Formula; Symmetry; Case; Theory; Remark; Result
hexagonal Pd₂Si(101̄0)/orthorhombic ScAlO₃(110) junction; -; -; ML-r²SCAN+rVV10; this method failed a lab check; work of separation 1.53 J/m²
ZrNb₁₅Re₉SiAg; #187; -; ML-r2SCAN meta-GGA; -; shear modulus 89 GPa
Sc₂CuSe (010) surface; #63; -; ML-r2SCAN meta-GGA; -; surface energy 0.37 J/m²
hexagonal Ti(101̄0)/zircon-type CaCrO₄(100) stack; -; -; ML-r²SCAN+rVV10 with HSE06 band edges; this method failed a lab check; electron barrier 0.11 eV
MgCoF4; I-42m; -; ML-r²SCAN+U; -; electron effective mass 30 electron masses
Hf₂Ta₂HgGe (011) surface; #22; -; ML-r2SCAN meta-GGA; -; surface energy 1.97 J/m²
melt-quenched amorphous S₅₉Ge₃₄Si₇; -; -; ML-HSE06 hybrid DFT; a learned potential made the glass; predicted gap without tail states 2.70 eV
AcO(NO₃); #190; -; ML-r2SCAN meta-GGA; -; bulk modulus 71 GPa
tetragonal AgGaS₂(101)/hexagonal MoTe₂(0001) junction; -; -; ML-r²SCAN+rVV10; this method failed a lab check; work of separation 0.31 J/m²
Sc₂SnS; #164; -; ML-r2SCAN meta-GGA; -; plasma frequency 3.74 eV
Sc₇In₆Sn₉Pd₈; #146; Sn/Pd site exchange, charge: 0; ML-r2SCAN meta-GGA; -; energy to exchange two nearby atoms 1.25 eV
ScRh₂Ge₂; #139; -; ML-r2SCAN meta-GGA; -; shear modulus 60 GPa
C₁₈H₁₂O₁₄Y₂; #2; -; ML-r²SCAN+rVV10; -; shear modulus 14.6 GPa
Zr₂GePTe₂; #115; -; ML-r²SCAN+rVV10; -; predicted band gap 0.00 eV
SbY₃Te₂; #166; -; ML-r2SCAN meta-GGA; -; phonon-limited resistivity at 300 K 29.0 μΩ cm
Mg₃Cu₂Ni₂B; #38; -; ML-r2SCAN meta-GGA; -; predicted band gap 0.00 eV